Estimated by a model fitted to DFT

Compound  Symmetry  Case  Functional  Result
GeO2  -  +1 state of interstitial P, α-quartz  ML-r2SCAN  activation energy for migration 1.35 eV
ZrO2  P21/c  Cu interstitial, q = 0, monoclinic  ML-estimated r2SCAN  migration enthalpy 1.82 eV
ZnS  F-43m  W interstitial in charge state +2, zinc-blende  ML-predicted HSE06  activation energy for migration 1.18 eV
La2O3  -  Ag on interstitial sites carrying total charge +2, hexagonal  ML-estimated r2SCAN  kinetic barrier to long-range diffusion 1.17 eV
GaP  F-43m  Pt_i in charge state 0, zinc-blende  surrogate r2SCAN  long-range migration barrier 0.69 eV
orthorhombic NiSi  -  K substituting Ni and migrating via a Ni vacancy  estimated r2SCAN  migration enthalpy 2.57 eV
MoS2  -  interstitially diffusing H in charge state -1, bulk 2H  ML-estimated HSE06  energy barrier for diffusion (excluding formation) 0.77 eV
SiC  P63mc  vacancy-mediated Nb diffusion, 4H, on Si's site, paired with a vacancy of Si, charge +1  ML-predicted r2SCAN  long-range migration barrier 5.93 eV
diamond  -  diffusing O interstitials in charge state 0  estimated r2SCAN  rate-limiting migration barrier 3.35 eV
CaF2  Fm-3m  Se migration by the interstitial mechanism, fluorite-type, charge +2  surrogate r2SCAN  migration barrier 1.49 eV
Ga2O3  C2/m  migration of interstitial Mn, β-phase, charge +4  ML-estimated r2SCAN  activation energy for migration 1.29 eV
BN  -  Pd atom at an interstitial site in the 0 charge state, zinc-blende  ML-predicted r2SCAN  diffusion barrier 1.33 eV
BeO  P63mc  +1 state of As_int, wurtzite  estimated r2SCAN  long-range migration barrier 1.24 eV
rock-salt ZrN  -  B_N-V_N pair  ML-predicted r2SCAN  diffusion barrier 4.02 eV
rutile TiO2  -  Ag atom at an interstitial site in the +3 charge state  ML-r2SCAN  diffusion barrier 0.73 eV
CdTe  F-43m  interstitial zirconium diffusion, zinc-blende, charge +2  estimated HSE06  migration enthalpy 1.31 eV
α-Al2O3  -  P substituting O and migrating via a O vacancy [+1]  estimated r2SCAN  hopping barrier for long-range diffusion 3.03 eV
rock-salt MgO  -  Fe on interstitial sites, q = +1  ML-estimated r2SCAN  kinetic barrier to long-range diffusion 0.27 eV
LaAlO3  R-3c  interstitial Be diffusion, rhombohedral, charge +2  surrogate r2SCAN  energy barrier for diffusion (excluding formation) 1.17 eV
rhombohedral YOF  -  0 state of mobile interstitial Si  estimated r2SCAN  rate-limiting migration barrier 1.32 eV
InGaZnO4  P2/m  phosphorus migration by the interstitial mechanism, ordered crystalline, charge +3  ML-predicted r2SCAN  migration enthalpy 1.68 eV
ZrSiO4  -  interstitial Lu atoms [+1], zircon-type  ML-predicted r2SCAN  activation energy for migration 0.37 eV
Ge  Fd-3m  Sb migration by the vacancy mechanism, diamond-cubic, on Ge's site, paired with a vacancy of Ge, charge -1  ML-estimated r2SCAN  activation energy for migration 1 eV